# Estimates from a network trained on simulations for known or invented materials (not calculations)

* orthorhombic Tl2SiSe3 (Cmc21): ML-r2SCAN meta-GGA F_vib including zero-point energy at 298 K -66 meV/atom
* hexagonal hafnium indium arsenide HfInAs (P-62m): ML-r2SCAN meta-GGA F_vib including zero-point energy at 298 K -50 meV/atom
* trigonal Ni2MgGe2B2O10 (P3221): ML-r2SCAN+U F_vib including zero-point energy at 298 K 75 meV/atom
* orthorhombic ScTeSi2 (Cmcm): ML-r2SCAN meta-GGA F_vib including zero-point energy at 298 K -5 meV/atom